At the ML-r2SCAN+rVV10 level, a (001)-oriented ZnI2 surface (Pbca) shows a specific surface energy of 0.12 J m-2.

According to ML-DFT-r2SCAN, the (001) surface of Be6Al2Pd2Au13 (P212121) has an electron work function of 4.82 eV.

At the ML-DFT-PBEsol level, PtInSi4P3 (P1) shows a formation enthalpy of -0.29 eV/atom.

According to ML-r2SCAN+rVV10 with HSE06 band edges, SrCaSi(101)/Ag2O3(110) has a barrier height for holes going from SrCaSi to Ag2O3 of 1.27 eV.